ML-estimated shear modulus μ of Y0.51Er0.49Fe2 is 41.9 GPa at RT.

ML-estimated shear modulus μ of La0.3Sr0.7Fe0.75Ni0.25O3 is 72 GPa at RT.

ML-estimated shear modulus μ of Al2Zn2.92Ni0.08Si3O12 is 91 GPa at RT.

ML-estimated shear modulus μ of MnAl0.96Co0.04Cu2 is 52 GPa at RT.